Estimates, from a fitted model

For each compound: ML-estimated lattice constant a [Å]; ML-estimated ΔH_f [eV per atom]
CoIn2S3.9Te0.1 (space group Fd-3m) 10.2 -0.68
SrSi4S9 (space group P321) 9.2 -1.1
Cr0.44Ni1.56B (space group I4/mcm) 5.27 -0.29
La0.1Ca0.9B6 (space group Pm-3m) 4.59 -0.45
MgGe2As (space group Fm-3m) 7.3 -0.21
Zr6RuAs2 (space group P-62m) 7.4 -0.9
ISe (space group Fm-3m) 7.5 0.03
Ba3LaMgReWO12 (space group R-3m) 6.4 -2.9
Yb13Al21Cu6 (space group Im-3) 7.6 -0.44
Cl6K2MoTl (space group Fm-3m) 10.3 -1.6
Se2FeMoO6 (space group R3) 7.7 -1.3
GdSeO (space group P4/nmm) 3.96 -2.7
Mg0.94Sr0.06Cl2 (space group Fm-3m) 5.94 -2.3
SmNi2CO2 (space group I4/mmm) 4.47 -1.5
CsMnS2O7 (space group R-3m) 6.8 -1.9
Ti4NiTe2 (space group I4/mcm) 10.3 -0.66
RbFeAlF6 (space group Fd-3m) 9.2 -3.3
Sr2MnO2Cu1.48Co0.02S2 (space group I4/mmm) 3.97 -1.9
Dy3Pt3Sb4 (space group I-43d) 9.6 -1.1
Ti(NiO2)2 (space group Fd-3m) 8.2 -2.1
Mg2PtPb (space group F-43m) 6.4 -0.49
SbCo2 (space group P63/mmc) 4.19 -0.06
Ni0.95OZn0.05 (space group P63mc) 3.95 -1.3
YBrO (space group P4/nmm) 3.86 -3.3
TaFe1.55V0.45 (space group P6_3/mmc) 4.66 -0.16
Mn3PdN0.8455O0.0445 (space group Pm-3m) 3.95 -0.44
CoCl3 (space group R-3) 6.04 -0.9
CsSr2Cr2F11 (space group I4/mmm) 7.0 -3.5
MnAl2As2O7 (space group R32) 7.5 -2.3
PrCdPS (space group R-3m) 4.24 -1.4
HNOs11Ti (space group I4/mmm) 6.25 -0.05
MgPdIn (space group F-43m) 7.6 -0.55